Estimates for ideal, clean interfaces

ML-estimated r²SCAN+rVV10 gives Fd-3m ZrW2(111) covered by P63mc Ru7B3(11-20) a work of separation of 5.93 J/m². ML-estimated r²SCAN+rVV10 gives Pm-3m Ti3AlN(111) covered by P-6m2 WC(11-20) a work of separation of 6.02 J/m². ML-estimated r²SCAN+rVV10 gives Pa-3 PdSb2(111) on Pm-3m YMg(111) a work of separation of 3.2 J/m². ML-estimated r²SCAN+rVV10 gives P63mc InN(11-20) covered by P63/mmc NiAs(10-10) (remark: this method failed a lab check: work of separation) a work of separation of 1.5 J/m². ML-estimated r²SCAN+rVV10 gives P63/mmc Co(0001) covered by Fm-3m Pt(110) a work of separation of 4.26 J/m². ML-estimated r²SCAN+rVV10 gives I4/mmm Na4OI2(001) covered by Pbcn AlTaO4(010) a work of separation of 0.58 J/m². ML-estimated r²SCAN+rVV10 gives Fm-3m Cu(100) covered by Fm-3m Pd(111) a work of separation of 3.8 J/m². ML-estimated r²SCAN+rVV10 predicts that P-6m2 WN(10-10) on Pbam PbZrO3(001) (remark: this method failed a lab check: work of separation) has a work of separation of 1.87 J/m². ML-estimated r²SCAN+rVV10 predicts that Fd-3m ZnGa2O4(100) covered by Pm-3m YPt3(100) (remark: this method failed a lab check: work of separation) has a work of separation of 2.47 J/m². ML-estimated r²SCAN+rVV10 gives P42/mnm NiF2(110) on Fd-3m Ge(100) a work of separation of 0.79 J/m². ML-estimated r²SCAN+rVV10 predicts that Pm-3m LaSn3(100) covered by Pnma PdSi(101) has a work of separation of 1.98 J/m². ML-estimated r²SCAN+rVV10 predicts that P42/mnm MgTa2O6(100) covered by P-6m2 MoC(10-10) (remark: this method failed a lab check: work of separation) has a work of separation of 0.82 J/m².